Crystal & Symmetry & Method & Result \\
\hline
tetragonal silver hexafluorotitanate & No. 136 & ML-r²SCAN & predicted volume deformation potential of the band gap a$_{V}$ 3.9 eV \\
hexagonal intermetallic Co$_{2}$Au$_{3}$In$_{6}$ & No. 189 & ML-r²SCAN & R(550 nm) 64 % \\